Estimates, from a fitted model

ML-estimated room-temperature thermal conductivity [W/(m K)]:
Sc0.34Al0.66N, 12.3
Rb2YLuF8, 1.98
Zn0.8Be0.2Se, 5.0
CeMg3Sb3, 2.30
CoYSb, 2.45
TlNaI2, 0.369
AgBaAs2, 1.29
Cd0.06Zn0.94Te, 6.0
MgIn2Te4, 1.36
RbZnCl3 (Pm-3m), 1.28
SrMo3O10 (P21), 1.74
Cu3NbS3.62Se0.38, 3.00
SnSb4As8, 2.69
Cu0.88Na0.01Ag0.09InTe2, 2.41
PbSnO2, 3.03
FeSbTi, 11.9
LuAl0.44Ru0.56O3 (P63cm), 4.12
CoZn4S5, 4.89
PrFeTeS6, 1.25
CoNi4Tm, 33.0
Sn3ZnHgO8, 3.77
C2Cl3NO2, 1.83
Cd0.5Mg0.5O, 7.9
GaZn2VN4, 11.1
SnCoLa, 2.21
TaSb3, 10.5
TeAsS3, 1.21
Dy3NdCa4O10, 1.50
MnSr2Sb2, 1.65
NiZrP, 11.4
Ba0.1Sr0.9SnO3, 3.52
Ir2Ba3O7, 2.26